This document contains no calculations or measurements, only machine-learned estimates of what each named method would give. Some random noise has been added.

Question: For a pair of adjacent defects in SiGe, ordered as zinc blende (the real alloy is random) comprising Pd at an interstitial site and a single Pd atom replacing Si, what is the complex binding energy (sum of the two neutral formation energies minus that of the neutral pair) in ML-predicted HSE06? Answer: 1.6 eV.
The ML-predicted HSE06 number for the interstitial detachment energy (cost of moving the added interstitial far from the cluster, all species neutral) of the defect in silicon made by adding the Ni interstitial to the C4V cluster is about 1.0 eV.
For the neutral-state binding energy of a single Pt interstitial immediately neighbouring a single H atom replacing Ge in germanium, ML-predicted HSE06 yields 3.4 eV.
Using ML-predicted HSE06, we find that the complex binding energy (sum of the two neutral formation energies minus that of the neutral pair) for the O-on-Ge substitution next to Na at an interstitial site in SiGe, ordered as zinc blende (the real alloy is random) is 1.1 eV.
We consider the first-neighbour pair formed by substitutional C on the Ge site and Ga on the Si sublattice in SiGe, for which the ML-predicted HSE06 pair binding strength (energy by which the neutral pair lies below its separate neutral constituents) is 0.62 eV.
[ML-predicted HSE06] The pair dissociation energy (energy needed to split the neutral pair into isolated neutral defects) for substitutional Cu on the Si site immediately neighbouring the N_Ge substitutional defect in SiGe, ordered as zinc blende (the real alloy is random) is about 2.0 eV.
For a system consisting of the complex formed when the H_i defect joins a vacancy decorated with two Se on adjacent substitutional sites in Ge (Fd-3m), the ML-predicted HSE06 trap binding energy (last interstitial only, all species neutral, positive if trapped) is 2.0 eV.
In the ML-predicted HSE06 description of Ti at an interstitial site added to a vacancy whose nearest neighbours include four Se in silicon, the interstitial binding energy (relative to the existing neutral cluster and a distant neutral interstitial, positive if bound) is 0.5 eV.
For reference, the ML-predicted HSE06 neutral-pair binding energy (positive when the pair is more stable than its separate neutral parts) for the nearest-neighbour configuration of substitutional Y on the Ge site and substitutional Bi on the Si site in SiGe, ordered as zinc blende (the real alloy is random) is about 2.4 eV.
ML-predicted HSE06 pairing energy (isolated neutral defects minus neutral pair, positive if bound) for one C atom in place of a host Si atom and a single N interstitial in adjacent positions in the silicon lattice: about 0.7 eV.
Method: ML-predicted HSE06; property: defect binding energy (pair and separate parts all uncharged, positive means bound); structure: Mg on a host lattice site in the first coordination shell of Ge on a host lattice site in silicon; value: 0.1 eV.
If you need the defect binding energy (pair and separate parts all uncharged, positive means bound) for Ge (Fd-3m) containing interstitial Cu and the Br-on-Ge substitution as nearest neighbours, ML-predicted HSE06 gives about 1.50 eV.
ML-predicted HSE06 | one Ag atom in place of a host Si atom with a monovacancy as its nearest neighbour in Si | neutral-pair binding energy (positive when the pair is more stable than its separate neutral parts) | 2.31 eV
